Estimates, from a fitted model

Each compound, then its ML-estimated static relative permittivity
Nd2Ge2NiO8: 14
Na4Tm2Sn4Ge6O25: 12
lead titanium hafnium oxide (PbTi0.3Hf0.7O3) (space group P4mm): 190
Sr2Zn2Fe12S22 (space group R-3m): 17
zinc silicide (Zn2Si) (space group Fm-3m): 20
titanium beryllium palladium oxide (Ti3Be3PdO11): 19
Sm3Al4Ga3Ge7O29: 9
Sr3Ca7P8O30: 10
silver tantalum niobium oxide (AgTa0.8Nb0.2O3): 320
lead cerium titanium oxide (PbCe0.1Ti0.9O3): 120
Sr3MgO4: 13
Nd2MnNiO6 double perovskite: 18
NbSe2F (space group Pm-3m): 30
cadmium bismuth aluminum oxide (Cd4BiAl3O10) (space group Cm): 18
Mg0.89Mn0.11O: 11
magnesium zinc arsenide (Mg0.94Zn0.06As2): 14
Cs0.7K0.3Te2: 12
GdIrO6Ta: 19
cobalt oxide (Co2O3): 13
Sr2Ho0.95Yb0.05NbCe0.018O6.036 (space group Fm-3m): 34
Rb2Mg3Zn8Si3As12: 14
sodium gallium selenide (NaGaSe4): 10
Ni2SmSbO6: 13
Eu2H36Mo6OsO42: 7.2
Na0.95K0.05AlO2: 7.5
lithium nickel tungsten oxide (LiNiW2O8): 15
europium sulfide (Eu2S3): 16
lithium calcium vanadium oxide (Li2CaV4O12): 9
Na5Ni2H9: 7.8
Ba2In0.75Bi0.25NbMo0.02O6.06: 52
Ba1.6Mg0.4DyTaLa0.018O6.04: 28
Ba3NaSnPS8: 11